Neural-network predictions for materials that may not exist (not first-principles results).

With ML-r²SCAN+rVV10, we obtain for RuO2H [No. 63] a separation of the two highest valence bands in the VBM spin channel of 0.089 eV.

With ML-r²SCAN+rVV10, we obtain for Sr2ZnSbAs [No. 11] a phonon free energy at 100 K of 14.0 meV/atom.

Calculations on Na2MgFe(CN)6 [No. 225] with ML-DFT-r2SCAN yield a vibrational frequency with the highest IR intensity of 2295 cm^-1.

Calculations on MgSc2VO6 [No. 1] with ML-r²SCAN+U shifted to the HSE06 gap yield a birefringence at 589 nm of 0.116.

With ML-DFT-r2SCAN, we obtain for FrBC3ClF9 [No. 198] a Debye temperature (ΘD) of 160 K.

Calculations on HfTi2N2 [R-3m] with ML-DFT-r2SCAN yield a R_min at the reflectivity dip of 46.6 %.

With ML-DFT-r2SCAN, we obtain for La3AgPd3 [Imm2] a L* of 73.4.

With ML-r²SCAN shifted to the HSE06 gap, we obtain for Y4ZnCuAg2O8 [No. 166] an ideal solar conversion efficiency of a 0.5 micron thick PV cell without phonon-assisted absorption of 8.6 %.

With ML-r²SCAN+rVV10, we obtain for the CuZn (110)–MgF2 (101) interface an interfacial distance of 2.36 Å.

With ML-DFT-r2SCAN, we obtain for Pd7Ir5 [No. 3] a charge-current spin polarization Pj of 1 %.

Calculations on InCu3Ir2Pd4 [No. 8] with ML-DFT-r2SCAN yield an interband ε2 at 1.5 eV of 35.5.

With ML-DFT-r2SCAN, we obtain for ErSc2AlS6 [R3] (at 300 K) a median group velocity of heat-carrying phonons of 2.85 km s⁻¹.